These calculated values have been blurred a little, so none is exact.

We consider the V_{O}–H_{i} pair in InGaZnO4 (P2/m, alloy with ordered site occupancy), for which the approximate hybrid DFT (HSE06) association energy (neutral pair from neutral constituents, energy released on pairing) is 0.89 eV.
For a system consisting of substitutional Te on the As or P site at the In0.5Al0.5As/InP(001) heterointerface (incorporated dose: 1.43x10^14 at/cm2), the approximate DFT (r2SCAN) dopant energy at the interface relative to that in bulk In0.5Al0.5As is -0.01 eV.
In the approximate r2SCAN+rVV10 with HSE06 band edges description of Ca2Sn(001) on top of BaO2(001), the conduction band offset Ec(Ca2Sn) − Ec(BaO2) is about -0.74 eV.
The association energy (Al_{Si} (q = -1) + Se_{Si} (q = +2) ⇌ (Al_{Si}–Se_{Si}) (q = +1), energy released on pairing) for the Al_{Si}–Se_{Si} pair in Si, according to approximate hybrid DFT (HSE06), is about 1.70 eV.
In the case of monolayer h-BN on NiSi2(111), the work of separation without relaxation from approximate r2SCAN+rVV10 is about 0.34 J/m².
Checked the approximate DFT (r2SCAN) maximum saddle-point energy of jumps in which the solute moves for P-vacancy-assisted migration of P-site Se in GaP (charge state -2) and got about 2.42 eV.
With approximate HSE06+SOC, the conduction band offset Ec(GaAs0.1875Sb0.8125) − Ec(In0.25Al0.0625Ga0.6875Sb) for an In0.25Al0.0625Ga0.6875Sb/GaAs0.1875Sb0.8125 heterostructure (substrate: GaSb(001)) is -0.3 eV.
Our approximate r2SCAN+rVV10 with HSE06 band edges estimate of the valence band offset Ev(Sb2Te2Se) − Ev(GeSe) for the 2D heterostructure GeSe/Sb2Te2Se (remark: this method failed a lab check: barrier for holes) is about 0.16 eV.
